ML estimates for possibly hypothetical materials (not simulated directly)

When an amorphous SiO₂/HfO₂ stack with an oxide layer whose cations are 75% dysprosium and 25% tellurium is calculated with ML-r2SCAN (remark: a learned potential made the glass; this method failed a lab check; the HfO2 is largely crystalline), the threshold shift is -0.418 V. We ran ML-r2SCAN on amorphous SiO2/HfO2 with an oxide layer of 75% Ra and 25% Gd (remark: a learned potential made the glass; this method failed a lab check; the HfO2 is largely crystalline) and found that its threshold shift is -0.967 V. When an amorphous SiO₂/HfO₂ stack with an oxide layer whose cations are 75% calcium and 25% mercury is calculated with ML-r2SCAN (remark: a learned potential made the glass; this method failed a lab check; the HfO2 is largely crystalline), the threshold shift is -1.011 V. When an amorphous SiO₂/HfO₂ stack with an oxide layer whose cations are 75% calcium and 25% bismuth is calculated with ML-r2SCAN (remark: a learned potential made the glass; this method failed a lab check; the HfO2 is largely crystalline), the threshold shift is -0.916 V. We ran ML-r2SCAN on an amorphous SiO₂/HfO₂ stack with an oxide layer whose cations are 75% gadolinium and 25% rubidium (remark: a learned potential made the glass; this method failed a lab check; the HfO2 is largely crystalline) and found that its threshold shift is -0.857 V. We ran ML-r2SCAN on an amorphous SiO₂/HfO₂ stack with an oxide layer whose cations are 50% gallium and 50% tin (remark: a learned potential made the glass; this method failed a lab check; the HfO2 is largely crystalline) and found that its threshold shift is 0.045 V. We ran ML-r2SCAN on an amorphous SiO₂/HfO₂ stack with an oxide layer whose cations are 50% praseodymium and 50% tungsten (remark: a learned potential made the glass; this method failed a lab check; the HfO2 is largely crystalline) and found that its threshold shift is -0.383 V. We ran ML-r2SCAN on an amorphous SiO₂/HfO₂ stack with an oxide layer whose cations are 75% protactinium and 25% strontium (remark: a learned potential made the glass; this method failed a lab check; the HfO2 is largely crystalline) and found that its threshold shift is -0.366 V. We ran ML-r2SCAN on amorphous SiO2/HfO2 with an oxide layer of 75% Pr and 25% Mg (remark: a learned potential made the glass; this method failed a lab check; the HfO2 is largely crystalline) and found that its threshold shift is -0.567 V. We ran ML-r2SCAN on amorphous SiO2/HfO2 with an oxide layer of 75% Lu and 25% Pm (remark: a learned potential made the glass; this method failed a lab check; the HfO2 is largely crystalline) and found that its threshold shift is -0.315 V. When an amorphous SiO₂/HfO₂ stack with an oxide layer whose cations are 50% magnesium and 50% thorium is calculated with ML-r2SCAN (remark: a learned potential made the glass; this method failed a lab check; the HfO2 is largely crystalline), the threshold shift is -0.342 V. When MoO_x-inserted amorphous SiO₂/HfO₂ at a cation dose of 10.9×10¹⁴ cm⁻² is calculated with ML-r2SCAN (remark: a learned potential made the glass; this method failed a lab check; the HfO2 is largely crystalline), the threshold shift is -0.245 V. We ran ML-r2SCAN on an amorphous SiO₂/HfO₂ stack with an oxide layer whose cations are 75% germanium and 25% actinium (remark: a learned potential made the glass; this method failed a lab check; the HfO2 is largely crystalline) and found that its threshold shift is -0.255 V. We ran ML-r2SCAN on amorphous SiO2/HfO2 with an oxide layer of 75% Ta and 25% Li (remark: a learned potential made the glass; this method failed a lab check; the HfO2 is largely crystalline) and found that its threshold shift is -0.488 V. We ran ML-r2SCAN on an amorphous SiO₂/HfO₂ stack with an oxide layer whose cations are 75% tellurium and 25% tantalum (remark: a learned potential made the glass; this method failed a lab check; the HfO2 is largely crystalline) and found that its threshold shift is -0.823 V. When an amorphous SiO₂/HfO₂ stack with an oxide layer whose cations are 75% dysprosium and 25% germanium is calculated with ML-r2SCAN (remark: a learned potential made the glass; this method failed a lab check; the HfO2 is largely crystalline), the threshold shift is -0.312 V. When an amorphous SiO₂/HfO₂ stack with an oxide layer whose cations are 75% calcium and 25% radium is calculated with ML-r2SCAN (remark: a learned potential made the glass; this method failed a lab check; the HfO2 is largely crystalline), the threshold shift is -0.991 V. We ran ML-r2SCAN on an amorphous SiO₂/HfO₂ gate stack with 3.6×10¹⁴ cations/cm² in its 50% Al–50% Zr oxide dipole layer (remark: a learned potential made the glass; this method failed a lab check; the HfO2 is largely crystalline) and found that its threshold shift is 0.038 V. We ran ML-r2SCAN on amorphous SiO2/HfO2 with an oxide layer of 50% Pb and 50% Nd (remark: a learned potential made the glass; this method failed a lab check; the HfO2 is largely crystalline) and found that its threshold shift is -0.773 V. We ran ML-r2SCAN on an amorphous SiO₂/HfO₂ stack with an oxide layer whose cations are 50% barium and 50% rubidium (remark: a learned potential made the glass; this method failed a lab check; the HfO2 is largely crystalline) and found that its threshold shift is -1.798 V. We ran ML-r2SCAN on an amorphous SiO₂/HfO₂ stack with an oxide layer whose cations are 75% germanium and 25% sodium (remark: a learned potential made the glass; this method failed a lab check; the HfO2 is largely crystalline) and found that its threshold shift is -0.555 V. We ran ML-r2SCAN on amorphous SiO2/HfO2 with an oxide layer of 75% Mg and 25% V (remark: a learned potential made the glass; this method failed a lab check; the HfO2 is largely crystalline) and found that its threshold shift is -0.272 V. We ran ML-r2SCAN on an amorphous SiO₂/HfO₂ stack with an oxide layer whose cations are 75% thulium and 25% protactinium (remark: a learned potential made the glass; this method failed a lab check; the HfO2 is largely crystalline) and found that its threshold shift is -0.142 V. We ran ML-r2SCAN on an amorphous SiO₂/HfO₂ stack with an oxide layer whose cations are 50% dysprosium and 50% neodymium (remark: a learned potential made the glass; this method failed a lab check; the HfO2 is largely crystalline) and found that its threshold shift is -0.495 V. When amorphous SiO2/HfO2 with an oxide layer of 75% Tb and 25% V is calculated with ML-r2SCAN (remark: a learned potential made the glass; this method failed a lab check; the HfO2 is largely crystalline), the threshold shift is -0.314 V. When an amorphous SiO₂/HfO₂ stack with an oxide layer whose cations are 75% actinium and 25% samarium is calculated with ML-r2SCAN (remark: a learned potential made the glass; this method failed a lab check; the HfO2 is largely crystalline), the threshold shift is -0.575 V. When an amorphous SiO₂/HfO₂ stack with an oxide layer whose cations are 50% lithium and 50% molybdenum is calculated with ML-r2SCAN (remark: a learned potential made the glass; this method failed a lab check; the HfO2 is largely crystalline), the threshold shift is -0.761 V. We ran ML-r2SCAN on an amorphous SiO₂/HfO₂ stack with an oxide layer whose cations are 75% titanium and 25% aluminum (remark: a learned potential made the glass; this method failed a lab check; the HfO2 is largely crystalline) and found that its threshold shift is 0.006 V. We ran ML-r2SCAN on amorphous SiO2/HfO2 with an oxide layer of 75% Gd and 25% Tc (remark: a learned potential made the glass; this method failed a lab check; the HfO2 is largely crystalline) and found that its threshold shift is -0.374 V. We ran ML-r2SCAN on an amorphous SiO₂/HfO₂ stack with an oxide layer whose cations are 75% barium and 25% gadolinium (remark: a learned potential made the glass; this method failed a lab check; the HfO2 is largely crystalline) and found that its threshold shift is -1.159 V. When an amorphous SiO₂/HfO₂ stack with an oxide layer whose cations are 50% holmium and 50% tantalum is calculated with ML-r2SCAN (remark: a learned potential made the glass; this method failed a lab check; the HfO2 is largely crystalline), the threshold shift is -0.150 V. When an amorphous SiO₂/HfO₂ stack with an oxide layer whose cations are 75% ytterbium and 25% bismuth is calculated with ML-r2SCAN (remark: a learned potential made the glass; this method failed a lab check; the HfO2 is largely crystalline), the threshold shift is -0.430 V.